ML estimates for real and hypothetical materials:

At the ML-r²SCAN level, a (2 1 0)-oriented surface of BBaO4Y (space group Pnma) shows a VBM depth below vacuum of 5.24 eV.
At the ML-r2SCAN+rVV10 level, SmCd$_{4}$InAs$_{2}$O$_{4}$(010) (space group Cc, no. 9) (remark: 4f levels left out) shows a VBM depth below vacuum of 4.75 eV.
At the ML-r2SCAN+rVV10 level, Ca$_{8}$AsP$_{3}$I$_{4}$(10-11) (space group R-3m, no. 166) shows a VBM depth below vacuum of 4.13 eV.
At the ML-r²SCAN level, Mg$_{7}$O$_{8}$(1-21) (space group P1, no. 1) shows a VBM depth below vacuum of 5.03 eV.
At the ML-r2SCAN+rVV10 level, Ba$_{2}$Sn(111) (space group Pnma, no. 62) shows a VBM depth below vacuum of 2.29 eV.
According to ML-r2SCAN+rVV10, the (100) surface of K2LuBiTe4 (space group P2/m) has a VBM depth below vacuum of 4.21 eV.
At the ML-r2SCAN+rVV10 level, Tl$_{2}$PdP$_{4}$Se$_{6}$S$_{2}$(100) (space group P-1, no. 2) shows a VBM depth below vacuum of 5.62 eV.
According to ML-r2SCAN+rVV10, the (210) facet of La$_{2}$WO$_{5}$(O$_{2}$) (space group Pnma, no. 62) has a VBM depth below vacuum of 6.51 eV.